Surrogate-model predictions

When trigonal zirconium ditelluride (0001) on top of cubic iridium(100) is calculated with estimated r²SCAN+rVV10, the ideal work of separation is 1.7 J/m².